Estimated by a model fitted to DFT

## Pt(111) on ScPO4(100) (zircon structure)
ML-predicted r2SCAN+rVV10 results
remark: this method failed a lab check: a work of adhesion's change between two substrates
separation work: 0.71 J/m^2

## Fm-3m Cu(111) on Pnma YF3(010)
ML-predicted r2SCAN+rVV10 results
remark: this method failed a lab check: work of separation
ideal work of separation (W$_{sep}$): 0.37 J/m^2

## hexagonal niobium nitride (10-10)/β-Mo$_{2}$N (001)
ML-predicted r2SCAN+rVV10 results
ideal work of separation (W$_{sep}$): 4.53 J/m^2

## Imm2 Cu2GeTe3(121) on Fdd2 PtF4(010)
ML-predicted r2SCAN+rVV10 results
remark: this method failed a lab check: work of separation
ideal work of separation (W$_{sep}$): 1.7 J/m^2

## Fm-3m CaS(100) on P63/mmc InGaO3(0001)
ML-predicted r2SCAN+rVV10 results
ideal work of separation (W$_{sep}$): 0.76 J/m^2

## B2 TbMg (100)/orthorhombic zirconium monosilicide (111)
ML-predicted r2SCAN+rVV10 results
ideal work of separation (W$_{sep}$): 2.39 J/m^2

## cubic gallium arsenide (100)/defect chalcopyrite zinc aluminum selenide (001)
ML-predicted r2SCAN+rVV10 results
ideal work of separation (W$_{sep}$): 1.84 J/m^2

## tetragonal Cu$_{2}$ZnSiTe$_{4}$ (110)/tetragonal silver aluminum selenide (101)
ML-predicted r2SCAN+rVV10 results
ideal work of separation (W$_{sep}$): 0.54 J/m^2

## cubic MgAg (100)/fcc gold (100)
ML-predicted r2SCAN+rVV10 results
ideal work of separation (W$_{sep}$): 2.81 J/m^2

## tetragonal MnPd (101)/C49 zirconium disilicide (021)
ML-predicted r2SCAN+rVV10 results
ideal work of separation (W$_{sep}$): 3.07 J/m^2

## perovskite lanthanum lutetium oxide (100)/tetragonal copper zinc germanium selenide (001)
ML-predicted r2SCAN+rVV10 results
ideal work of separation (W$_{sep}$): 0.8 J/m^2

## Pm-3m MgPd(111) on Im-3m K(110)
ML-predicted r2SCAN+rVV10 results
ideal work of separation (W$_{sep}$): 1.18 J/m^2

## cubic yttrium phosphide (100)/orthorhombic silicon diselenide (010)
ML-predicted r2SCAN+rVV10 results
remark: this method failed a lab check: work of separation
ideal work of separation (W$_{sep}$): 0.4 J/m^2

## Rh(001) on ZrO2(111) (baddeleyite structure)
ML-predicted r2SCAN+rVV10 results
remark: this method failed a lab check: a work of adhesion's change between two substrates
separation work: 1.62 J/m^2

## monoclinic Ni$_{5}$Ge$_{3}$ (110)/monoclinic Sr$_{2}$Ru$_{3}$O$_{10}$ (100)
ML-predicted r2SCAN+rVV10 results
ideal work of separation (W$_{sep}$): 2.04 J/m^2

## tetragonal titanium aluminide (001)/trigonal MgAl$_{2}$C$_{2}$ (0001)
ML-predicted r2SCAN+rVV10 results
remark: this method failed a lab check: work of separation
ideal work of separation (W$_{sep}$): 2.95 J/m^2